Rough figures, taken from calculations and perturbed at random

Q: What does approximate HSE06 give for substitutional S on the O site immediately neighbouring a vacancy left by a missing O atom in monoclinic HfO2 (remark: S_O–v_O(+8) is lower with its parts further apart; S_O–v_O(+8) has rearranged away from the named sites; S_O–v_O(+8) may not be converged; the host may rearrange around S_O–v_O(+8); the host may rearrange around S_O(+6); S_O(+6) may not be converged; a level of S_O–v_O may be missing)?
A: The energy released by the reaction S_O(+6) + v_O(+2) → S_O–v_O(+8) is -2.25 eV.

Task: estimate the approximate r2SCAN result for the -2 state of Sn on Si moving with a neighbouring V_Si in SiC in P63mc (4H, unpaired electrons: 2).
Answer: migration barrier (within the (0 0 1) plane) 3.05 eV

Task: estimate the approximate HSE06 result for P in place of one N atom beside Fe on the Ga site in wurtzite GaN in P63mc.
Answer: E_B (neutral) 0.6 eV

Task: estimate the approximate HSE06 result for S on Si's site next to interstitial F in silicon.
Answer: binding energy of the complex formed via S_Si(+1) + F_i(-1) → S_Si–F_i(0) 1.48 eV